Learned estimates of DFT results for known or invented materials (not calculations)

LiNdSiO4 in Pbcn by ML-r²SCAN => shear modulus 63 GPa